| Crystal | Space group | Theory | Result |
|---|---|---|---|
| rhombohedral Cu7Zr2Mg2Y2Ge5 | R-3m | ML-r2SCAN | interband ε2 (0.5 eV) 32.6 |
| monoclinic Co2NbSc | P21/m | ML-r2SCAN | resistivity times mean free path along worst axis 35.4 ×10⁻¹⁶ Ω m² |
| SrGdNaTe3 | P-1 | ML-r2SCAN + SOC | valence spin splitting coefficient α 0.0000 eV Å |
| monoclinic Mg2WO7Se | P21 | ML-r2SCAN | universal anisotropy index 0.80 |